Surrogate-model predictions

wurtzite AlN, interstitial Fe next to interstitial O
functional: ML-predicted HSE06
remark: shallow levels aren't counted
transition level below conduction band (-1/-2): 0.93 eV

ceria (CeO2), F atom occupying an O site paired with substitutional K on the Ce sublattice
functional: surrogate HSE06
remark: shallow levels aren't counted
0/-2 thermodynamic level below the CBM: 2.37 eV

HfO2 (space group Pca21), Mn_i interstitial beside S at an O site
functional: ML-estimated HSE06
remark: shallow levels aren't counted
energy of the +7/+6 transition below the conduction band bottom: 5.35 eV

ZrSiO4 (space group I41/amd), 1NN complex of Sr at a site normally held by Si with As substituting for Si
functional: ML-predicted HSE06
remark: shallow levels aren't counted
distance of the -1/-3 level below the conduction band: 1.36 eV